Estimated by a model fitted to DFT

formula & space group & system & method & result \\
\hline
zinc-blende SiGe & - & I on Si's site next to interstitial Ni, an ordered alloy & estimated HSE06 & binding energy (positive if they attract) (I_Si(+1) + Ni_i(0) → I_Si–Ni_i(+1)) 0.26 eV \\
germanium & - & nearest-neighbour pair of In occupying one Ge site and a single Be atom replacing Ge & surrogate HSE06 & binding energy (positive if they attract) (Be_Ge(-2) + In_Ge(-1) + h⁺ → Be_Ge–In_Ge(-2)) -0.21 eV \\
rhombohedral LaAlO3 & - & single As atom replacing La immediately neighbouring an extra N atom between lattice sites & ML-estimated HSE06 & binding energy with the Fermi level at mid-gap 1.49 eV \\
diamond cubic Si & - & Sb_Si-Cu_i pair & ML-estimated HSE06 & binding energy (positive if they attract) (between neutral defects) 0.25 eV \\
cubic Y2O3 & Ia-3 & single Mg atom replacing Y and interstitial O side by side & ML-estimated HSE06 & binding energy of the -3 complex -0.43 eV \\
anatase TiO2 & - & nearest-neighbour configuration of a single Mg atom replacing Ti and Ca on the Ti sublattice & estimated HSE06 & binding energy (positive if they attract) (between neutral defects) 0.76 eV \\
beta-Ga2O3 & C2/m & P on the Ga site paired with a Ti atom occupying a Ga site & ML-estimated HSE06 & binding energy (positive if they attract) (P_Ga(+2) + Ti_Ga(+1) → P_Ga–Ti_Ga(+3)) -0.5 eV \\
monoclinic HfO2 & - & one Fe atom in place of a host Hf atom directly beside Ta on the Hf sublattice & ML-predicted HSE06 & binding energy (positive if they attract) (Fe_Hf(-2) + Ta_Hf(0) → Fe_Hf–Ta_Hf(-2)) 0.16 eV \\
wurtzite GaN & - & Fe at an interstitial site and one O atom in place of a host N atom on neighbouring sites & ML-estimated HSE06 & Fermi-level-dependent binding energy at mid-gap -0.61 eV \\
3C-SiC & - & Mg_Si-P_Si pair & ML-estimated HSE06 & binding energy of the -1 complex 1.02 eV \\
zinc-blende ZnS & - & Y on Zn's site next to interstitial H & surrogate HSE06 & binding energy for Y_Zn(+1) + H_i(-1) → Y_Zn–H_i(0) 1.1 eV \\
rutile GeO2 & P42/mnm & extra, interstitial beryllium atom beside a magnesium atom occupying a germanium site & ML-estimated HSE06 & energy lowering upon pairing, Mg_Ge(-1) + Be_i(+2) → Mg_Ge–Be_i(+1) 1.63 eV \\